ML estimates for possibly hypothetical materials:

* Rb2MgS2 [#14], neutral Rb monovacancy, rubidium-rich environment: ML-r²SCAN+rVV10 defect formation energy 3.31 eV
* La6Zr6Co19Sn3Sb4 [#115]: ML-r²SCAN, quasi-harmonic to first order mean linear thermal expansion at 300 K by r2SCAN 9.7 10⁻⁶/K
* MnGaB [#47], neutral Mn monovacancy, manganese-rich environment: ML-r2SCAN defect formation energy 1.69 eV
* amorphous Ge31Al26Mg24Ti19 oxide: an ML model of a learned potential density 3.47 g/cm³
* Rb6MgF12 [#148]: ML-HSE06 estimated band gap 1.90 eV
* PbSn3Se4 [#1]: ML-r²SCAN+rVV10 (remark: without LO-TO splitting) top optical phonon 181 cm-1
* AlAg9PdF16 [#1]: ML-r2SCAN electronic permittivity by r2SCAN 4.50
* non-crystalline Te0.64Sb0.19As0.09Se0.08: ML-r²SCAN+rVV10 (remark: a learned potential made the glass) Young's modulus 20.2 GPa
* HfNi2Ga on CdSe(10-10): ML-r²SCAN with HSE06 band edges (remark: this method failed a lab check) electron barrier -0.21 eV
* Mn2Fe(AsO4)3 [#2], at a temperature of 300 K: ML-r²SCAN+U isotopically pure lattice thermal conductivity 1.97 W/(m K)
* Zr10Sc9Tl2N11 [Immm], (103) surface: an ML model of the study of adsorption in HSE06+D4 (starting from r²SCAN's structures) adsorption energy of CO by HSE06+D4 -3.56 eV
* Ba3Pd3Sn [#63]: ML-r2SCAN bulk modulus 42.7 GPa
* non-crystalline C0.78Sc0.12H0.1 (ρ = 2.106 g/cm³): ML-r²SCAN+rVV10 (remark: a learned potential made the glass) Young's modulus 190 GPa
* BaZnNF [#129]: ML-r2SCAN mean electron mass 0.35 m_e
* Ca3MoN4 [#31], (110)-oriented surface: ML-r²SCAN+rVV10 surface energy 1.06 J/m2
* Fm-3m Al(100) on P4/nmm BiOCl(001): ML-r²SCAN+rVV10 with HSE06 band edges (remark: this method failed a lab check) electron barrier -0.29 eV
* Co3Sb(PO4)4 [#6]: ML-r²SCAN+U bulk modulus 56 GPa
* C2H3Cr5O2 [#14]: ML-r²SCAN+rVV10 estimated band gap 0.11 eV
* LaPaTe4 [R-3m]: ML-r²SCANh electronic permittivity 11.5
* non-crystalline magnesium silicon oxynitride (Mg0.63Si0.37O0.963N0.272): ML-HSE06 (remark: a learned potential made the glass) estimated gap with tail states 4.06 eV
* parkerite-type Ni3Bi2S2: ML-r2SCAN shear modulus 19.8 GPa
* titanium aluminide (101)–magnesium titanate (10−14) (ilmenite structure) interface: ML-r²SCAN+rVV10 (remark: this method failed a lab check) work of separation 1.66 J/m²
* In7Se10 [#155]: ML-HSE06 estimated band gap 2.07 eV
* GaTeCl [#58], substitutional F on the Te site, under the most favorable growth conditions for the defect: ML-r²SCAN+rVV10 with HSE06 band edges (remark: further charges may be stable) formation energy with Fermi level in mid gap 1.71 eV